Surrogate-model predictions

surrogate r²SCAN+rVV10 gives a Cr2AlC(0001) (P6_3/mmc)/OsP2(001) (Pnnm) stack (remark: this method failed a lab check: work of separation) a work per unit area to separate the interface into two free surfaces of 4.75 J/m².

surrogate r²SCAN+rVV10 gives P42/mnm RuO2(110) on Cmcm NbB(010) a work per unit area to separate the interface into two free surfaces of 5.44 J/m².